Machine-learning estimates for possibly hypothetical materials (not calculations)

With ML-HSE06, we obtain for tetragonal BaLaCuFeO5 [P4mm] an electronic contribution to the dielectric constant of 4.97.

With ML-r2SCAN, we obtain for cubic ScIrS (scandium iridium sulfide) [P213] an electronic contribution to the dielectric constant of 17.9.

Calculations on trigonal NbBi3TeO9 [P3] with ML-r2SCAN and HSE06 yield an electronic contribution to the dielectric constant of 5.23.

Calculations on orthorhombic Cs6OBr4 [Imm2] with ML-r2SCAN yield an electronic contribution to the dielectric constant of 2.69.

Calculations on orthorhombic PbYCuS3 (lead yttrium copper sulfide) [Pnma] with ML-HSE06 yield an electronic contribution to the dielectric constant of 7.80.

With ML-r2SCAN, we obtain for ScBeAl3O7 [P2/m] an electronic dielectric permittivity εel (r2SCAN meta-GGA) of 3.28.

Calculations on Co2Si2Se7 [Fd-3m] with ML-HSE06 yield an electronic contribution to the dielectric constant of 13.0.

Calculations on monoclinic FrLi3TiZnSe5 [C2/m] with ML-r2SCAN yield an electronic dielectric permittivity εel (r2SCAN meta-GGA) of 6.15.

With ML-r2SCAN, we obtain for Mg8Be5Cd12Se25 [P1] an electronic dielectric permittivity εel (r2SCAN meta-GGA) of 5.52.

With ML-r2SCAN, we obtain for monoclinic AlCu2P3O10 [P2] an electronic dielectric permittivity εel (r2SCAN meta-GGA) of 2.78.

Calculations on GeTe4SF24 [C2/c] with ML-r2SCAN yield an electronic dielectric permittivity εel (r2SCAN meta-GGA) of 2.28.

Calculations on hexagonal Rb3TlW2Br12 (rubidium thallium tungsten bromide) [P63cm] with ML-HSE06 yield an electronic contribution to the dielectric constant of 3.73.

With ML-r2SCAN, we obtain for hexagonal Sr3GaN3 (strontium gallium nitride) [P63/m] an electronic dielectric permittivity εel (r2SCAN meta-GGA) of 5.96.

Calculations on α-Co2SiO4 with ML-HSE06 yield an electronic contribution to the dielectric constant of 3.45.

With ML-r2SCAN, we obtain for tetragonal KLiNdTaO5 [P4/nmm] an electronic contribution to the dielectric constant of 3.46.

With ML-r2SCAN, we obtain for Zn3AlAs3 [C2/m] an electronic contribution to the dielectric constant of 13.4.

With ML-r2SCAN, we obtain for rhombohedral RaTi4(PO4)6 [R-3] an electronic contribution to the dielectric constant of 3.51.

Calculations on AgHg2BS4 [I-4] with ML-r2SCAN yield an electronic dielectric permittivity εel (r2SCAN meta-GGA) of 8.7.

With ML-r2SCAN, we obtain for monoclinic Na5TlTe4 (sodium thallium telluride) [P21/m] an electronic contribution to the dielectric constant of 6.03.

Calculations on C11H9ClO4 [P21] with ML-r2SCAN yield an electronic dielectric permittivity εel (r2SCAN meta-GGA) of 2.87.

With ML-HSE06, on the structure from r2SCAN+rVV10, we obtain for trigonal Na3Er2Cl9 (sodium erbium chloride) [P-3m1] an electronic contribution to the relative permittivity at the HSE06 level of 2.57.

With ML-r2SCAN, we obtain for trigonal MgBe2V2O8 (magnesium beryllium vanadium oxide) [P-3] an electronic contribution to the dielectric constant of 3.58.

With ML-HSE06, we obtain for cubic CaMg2HgSe4 (calcium magnesium mercury selenide) [P-43m] an electronic contribution to the dielectric constant of 4.88.

With ML-HSE06, on the structure from r2SCAN+U, we obtain for monoclinic Mg2V2O7 (magnesium vanadium oxide) [C2/m] an electronic contribution to the dielectric constant of 3.84.

With ML-r2SCAN, we obtain for triclinic Li16TiGeP8 [P1] an electronic dielectric permittivity εel (r2SCAN meta-GGA) of 7.34.

With ML-HSE06, we obtain for monoclinic Sr4Sc7InSi12O40 [P21] an electronic contribution to the dielectric constant of 2.98.

With ML-HSE06, we obtain for beta-CuAlCl4 an electronic contribution to the dielectric constant of 2.81.

With ML-HSE06, we obtain for monoclinic Y2Be3Al12Bi2S27 [C2] an electronic contribution to the dielectric constant of 5.28.

With ML-HSE06, we obtain for hexagonal AgSCN [P63mc] an electronic contribution to the dielectric constant of 3.66.

With ML-r2SCAN, we obtain for monoclinic Cs2CeSc2S6 (cesium cerium scandium sulfide) [C2/m] an electronic dielectric permittivity εel (r2SCAN meta-GGA) of 5.19.

Calculations on orthorhombic Sb2SO6 [P21212] with ML-r2SCAN and r2SCAN+rVV10 yield an electronic contribution to the dielectric constant of 3.66.

With ML-r2SCAN+U and HSE06, we obtain for orthorhombic NiSrF4 (nickel strontium fluoride) [Cmmm] an electronic contribution to the dielectric constant of 2.16.